Values estimated by a neural network for known or invented materials (not simulated directly).

We ran ML-r2SCAN with HSE06's shift on amorphous 35.3La2O3-52.9TiO2-11.8Sc2O3 (mol%) (remark: a learned potential made the glass; this method failed a lab check) and found that its predicted Tauc gap energy E_T is 4.63 eV.
When amorphous Si0.62Zr0.38O0.528N0.981 is calculated with ML-r2SCAN with HSE06's shift (remark: a learned potential made the glass; this method failed a lab check), the predicted Tauc gap energy E_T is 3.48 eV.
When amorphous 37Al2O3-21.9SrO-21.9SiO2-19.2MgO (mol%) is calculated with ML-r2SCAN with HSE06's shift (remark: a learned potential made the glass; this method failed a lab check), the predicted Tauc gap energy E_T is 5.55 eV.
We ran ML-r2SCAN with HSE06's shift on amorphous Ge41Si34Al25 oxide (remark: a learned potential made the glass; this method failed a lab check) and found that its predicted Tauc gap energy E_T is 5.10 eV.